# Values estimated by a neural network for real and hypothetical materials (not calculations)

With ML-r2SCAN, we obtain for As3 Ca4 Fe1 O20 Sb3 in No. 166 an E_form of -2.04 eV atom⁻¹.
With ML-r2SCAN, we obtain for La4 Mg1 in No. 139 an E_form of -0.03 eV atom⁻¹.
With ML-r²SCAN+U, we obtain for F5 K2 Mn1 Rb1 in No. 46 an E_form of -2.96 eV atom⁻¹.
Calculations on Cd1 Mg1 S8 Sb1 Sc3 in No. 25 with ML-HSE06 yield an E_form of -1.52 eV atom⁻¹.